LaSb on a ZrO2 substrate by ML-r²SCAN (remark: a learned potential made the glass) → unrelaxed work of separation 2.18 J m⁻²
amorphous TiO2-WO3 (molar ratio 56:44) by ML-r2SCAN+rVV10 (remark: a learned potential made the glass) → formation energy per atom -2.74 eV per atom
Ge2RuO6 (Pbcn, No. 60), point defect Ge_i by ML-r2SCAN with HSE06 band edges (remark: further charges may be stable) → (0/+1) defect level above the top of the valence band 2.20 eV
La4Tl21AgTe18 (lanthanum thallium silver telluride) (Cm, No. 8) by ML-r²SCAN → K0 20.9 GPa
FeB(110)/VB2(10-11) stack by ML-r2SCAN+rVV10 (remark: this method failed a lab check) → ideal work of separation (W_sep) 3.86 J m⁻²
β-Al1.5Ga0.5O3/β-Al0.5In0.5GaO3 on β-In0.25Ga1.75O3(010) by an ML model of a dielectric-dependent hybrid+SOC (remark: this method failed a lab check) → conduction band step from β-Al1.5Ga0.5O3 to β-Al0.5In0.5GaO3 -1.43 eV
RbHg5Br11 (rubidium mercury bromide) (C2/m, No. 12) by ML-r2SCAN+rVV10 → electron band mass 0.42 mₑ
Na-Mn-Pd-Bi compound Na2MnPdBi2 (P-4m2, No. 115) by ML-r2SCAN+rVV10 → formation enthalpy -0.33 eV per atom
K2SbI3F2 (Pmmn) by ML-r2SCAN+rVV10 → electron band mass 0.60 mₑ
La2O2S(0001) deposited on NaBr(110) by ML-r2SCAN+rVV10 with HSE06 band edges → valence band step from NaBr to La2O2S 1.10 eV
Zr2IrGe2 (zirconium iridium germanide) (C2/m, No. 12), (2 0 -1) facet by ML-r²SCAN → r2SCAN-calculated hydrogen adsorption energy ΔE_H -0.46 eV
Th3Sc5MnSn6Hg6 (P2/m, No. 10) by ML-r²SCAN → formation enthalpy -0.54 eV per atom